Estimates, from a fitted model

For each compound: ML-estimated index n; ML-estimated bandgap [eV]; ML-estimated bulk modulus [GPa]; ML-estimated Debye temperature Θ_D [K]
H12PbSO9: 1.61 4.84 23.0 280
Ho2Fe4Se7O26: 1.94 2.53 61 350
InS3F21: 1.32 7.50 8.5 170
RhOF: 2.84 1.84 152 400
Cs3KFeCl6: 1.61 3.20 18.2 170
BaMg(SiO3)2 (R-3c): 1.66 6.87 80 460
K2CuCl4: 1.72 1.91 18.2 190
Li3TiF6 (P21/c): 1.44 3.19 55 500